Surrogate-model predictions

According to ML-predicted HSE06, the zinc–arsenic complex (Zn_Ge–As_Ge) in diamond-cubic Ge has an association energy (> 0 is attractive) for E_F at the CBM of 0.87 eV.
At the ML-r2SCAN level, chromium interstitial migration in InGaAs2 (P-4m2) (ordered zinc-blende, q=+2) shows a migration barrier of 0.58 eV.
At the ML-HSE06 level, the hafnium–barium complex (Hf_W–Ba_W) in 2H-WSe2 (remark: shallow levels aren't counted) shows a (0/1+) level relative to the valence band maximum of 0.07 eV.
According to ML-HSE06, the iron–sulfur complex (Fe_i–S_Si) in Si-I has an association energy (> 0 is attractive) for E_F at the VBM of -0.22 eV.
According to surrogate HSE06, I on O's site next to a vacancy of Hf in HfZrO4 (Pc) (an ordered alloy) (remark: shallow levels aren't counted) has a (3+/5+) level relative to the valence band maximum of 0.93 eV.
At the ML-HSE06 level, the zirconium–nickel complex (Zr_Hf–Ni_Hf) in baddeleyite-type HfO2 (remark: shallow levels aren't counted) shows a (0/1+) level relative to the valence band maximum of 0.61 eV.
At the estimated HSE06 level, the carbon–molybdenum complex (C_i–Mo_Ti) in anatase TiO2 (I4_1/amd) shows an association energy (> 0 is attractive) for (Mo_Ti-C_i)^6+ formed from Mo_Ti^2+ + C_i^4+ of -0.67 eV.
According to ML-HSE06, C on Si's site next to S on O's site in HfSiO4 (I41/amd) has an association energy (> 0 is attractive) for (C_Si-S_O)^0 formed from C_Si^0 + S_O^0 of 1.64 eV.
At the surrogate HSE06 level, the calcium–arsenic complex (Ca_Si–As_Si) in α-quartz SiO2 (P3_221) (remark: shallow levels aren't counted) shows a (1+/2+) level relative to the valence band maximum of 0.55 eV.
According to estimated HSE06, As on N's site next to Ga on N's site in wurtzite AlN (P63mc) has an association energy (> 0 is attractive) for (As_N-Ga_N)^4+ formed from As_N^1+ + Ga_N^3+ of 0.8 eV.
According to estimated r2SCAN, V_O-mediated Br_O diffusion in La2O3 (P-3m1) (hexagonal, q=+3) has a migration barrier of 1.72 eV.
At the surrogate HSE06 level, Al on B's site next to interstitial Cl in BN (F-43m) shows an association energy (> 0 is attractive) for (Al_B-Cl_i)^1+ formed from Al_B^0 + Cl_i^1+ of 0.35 eV.